Surrogate-model predictions

ML-r²SCAN+rVV10 predicts that Im-3m K(110) on F-43m BN(100) (remark: this method failed a lab check: work of separation) has a work of separation W_sep of 1.88 J/m^2. ML-r²SCAN+rVV10 predicts that a LaCd(100) (Pm-3m)/Ni₂B(101) (I4/mcm) stack has a work of separation W_sep of 3.63 J/m^2. ML-r²SCAN+rVV10 predicts that a Zr₃Te(110) (I-4)/CaZrO₃(001) (Pnma) stack (remark: this method failed a lab check: work of separation) has a work of separation W_sep of 2.09 J/m^2. ML-r²SCAN+rVV10 gives a Ga₂AsP(112) (P-4m2) [zincblende (110)]/LaGaO₃(001) (Pnma) stack a work of separation W_sep of 1.52 J/m^2.